Estimates for ideal, clean interfaces

We ran ML-estimated r²SCAN+rVV10 on Cmc21 K2Se3(110) on P-3m1 Ag2BaS2(0001) and found that its work of separation is 0.45 J/m².
When α-W(111) deposited on bct In(001) is calculated with ML-estimated r²SCAN+rVV10, the work of separation is 2.93 J/m².
We ran ML-estimated r²SCAN+rVV10 on hexagonal Cd(101̄1) deposited on orthorhombic MgGeN₂(010) (remark: this method failed a lab check: work of separation) and found that its work of separation is 1.09 J/m².
We ran ML-estimated r²SCAN+rVV10 on hexagonal Ru(101̄0) deposited on α-B₆O(011̄2) (remark: this method failed a lab check: work of separation) and found that its work of separation is 3.68 J/m².
We ran ML-estimated r²SCAN+rVV10 on rutile-type RuO₂(101) deposited on bct In(101) and found that its work of separation is 1.48 J/m².
When cubic LaSn₃(100) deposited on orthorhombic InGaN₂(010) [wurtzite (10-10)] is calculated with ML-estimated r²SCAN+rVV10 (remark: this method failed a lab check: work of separation), the work of separation is 1.92 J/m².
We ran ML-estimated r²SCAN+rVV10 on P63/mmc Mg(0001) on P42/mnm MgF2(101) (remark: this method failed a lab check: work of separation) and found that its work of separation is 0.52 J/m².
When NaCl-type KH(100) deposited on orthorhombic Sr₂Ta₂O₇(010) is calculated with ML-estimated r²SCAN+rVV10, the work of separation is 0.6 J/m².